ML estimates

Calculations on a cubic InSb(100)/cubic InP(100) heterostructure with ML-r2SCAN+rVV10 with HSE06 band edges yield a valence offset (film less substrate) of 0.82 eV. With ML-r2SCAN+rVV10 with HSE06 band edges, we obtain for a monoclinic Ag2SiS3(001)/cubic BAs(110) heterostructure a valence offset (film less substrate) of -1.15 eV. With ML-r2SCAN+rVV10 with HSE06 band edges, we obtain for a 4H SiC(0001)A/cubic ZnGa2O4(111) heterostructure, coincidence cell 2 a valence offset (film less substrate) of 3.42 eV. Calculations on an orthorhombic BaSiN2(010)/tetragonal SrS2(001) heterostructure, coincidence cell 2 with ML-r2SCAN+rVV10 with HSE06 band edges yield a valence offset (film less substrate) of 1.27 eV. With ML-r2SCAN+rVV10 with HSE06 band edges, we obtain for a trigonal BiPO4(0001)/tetragonal HfO2(100) heterostructure, coincidence cell 2 a valence offset (film less substrate) of -0.18 eV. Calculations on a cubic MgS(100)/SiO2(001) [P41212] heterostructure with ML-r2SCAN+rVV10 with HSE06 band edges yield a valence offset (film less substrate) of 2.52 eV. With ML-r2SCAN+rVV10 with HSE06 band edges, we obtain for a tetragonal MgGeAs2(001)/hexagonal CdSe(10-10) heterostructure a valence offset (film less substrate) of 0.82 eV. With ML-r2SCAN+rVV10 with HSE06 band edges, we obtain for a trigonal CaZn2P2(0001)/cubic CaSe(100) heterostructure, coincidence cell 2 a valence offset (film less substrate) of 1.13 eV. Calculations on a rhombohedral Ge4As2Te7(0001)/cubic Si(100) heterostructure with ML-r2SCAN+rVV10 with HSE06 band edges yield a valence offset (film less substrate) of 0.63 eV. Calculations on F-43m CdSe(110) on Pna21 BeSiN2(100) with ML-r2SCAN+rVV10 with HSE06 band edges yield a valence offset (film less substrate) of 1.31 eV. With ML-r2SCAN+rVV10 with HSE06 band edges, we obtain for Pnma Sb2S3(100) on Pm-3m BaZrO3(110) a valence offset (film less substrate) of 1.55 eV. With ML-r2SCAN+rVV10 with HSE06 band edges, we obtain for a rhombohedral NaLuS2(10-14)/rhombohedral GeTe(11-20) heterostructure a valence offset (film less substrate) of -1.56 eV. Calculations on a trigonal Ba3MgNb2O9(0001)/cubic SnTe(111) heterostructure with ML-r2SCAN+rVV10 with HSE06 band edges yield a valence offset (film less substrate) of -3.41 eV. Calculations on Pnma LaGaO3(100) on Pnma GeSe(001) with ML-r2SCAN+rVV10 with HSE06 band edges yield a valence offset (film less substrate) of -2.88 eV. Calculations on a monoclinic ZrO2(11-1)/cubic AgI(110) heterostructure with ML-r2SCAN+rVV10 with HSE06 band edges yield a valence offset (film less substrate) of -2.10 eV. With ML-r2SCAN+rVV10 with HSE06 band edges, we obtain for a cubic Mg3P2(110)/tetragonal ZnF2(100) heterostructure a valence offset (film less substrate) of 4.19 eV. Calculations on a cubic C(110)/hexagonal InGaO3(0001) heterostructure with ML-r2SCAN+rVV10 with HSE06 band edges yield a valence offset (film less substrate) of 1.62 eV. Calculations on a cubic BaSe(100)/orthorhombic BiGaO3(100) heterostructure with ML-r2SCAN+rVV10 with HSE06 band edges yield a valence offset (film less substrate) of 1.19 eV. Calculations on a cubic SrF2(111)/tetragonal Sr4As2O(001) heterostructure with ML-r2SCAN+rVV10 with HSE06 band edges yield a valence offset (film less substrate) of -6.02 eV. With ML-r2SCAN+rVV10 with HSE06 band edges, we obtain for a cubic PbSe(100)/AuInS2(101) [I-42d] heterostructure a valence offset (film less substrate) of 0.62 eV. Calculations on a hexagonal WSe2(0001)/monoclinic LaNbO4(110) heterostructure, coincidence cell 3 with ML-r2SCAN+rVV10 with HSE06 band edges yield a valence offset (film less substrate) of 0.96 eV. With ML-r2SCAN+rVV10 with HSE06 band edges, we obtain for P3121 Te(10-10) on Pnma CaMnO3(100) a valence offset (film less substrate) of 1.97 eV. Calculations on a hexagonal BeO(11-20)/tetragonal CuGaSe2(101) heterostructure, coincidence cell 2 with ML-r2SCAN+rVV10 with HSE06 band edges yield a valence offset (film less substrate) of -3.57 eV. Calculations on a cubic MgRh2O4(100)/cubic BAs(110) heterostructure with ML-r2SCAN+rVV10 with HSE06 band edges yield a valence offset (film less substrate) of -1.06 eV.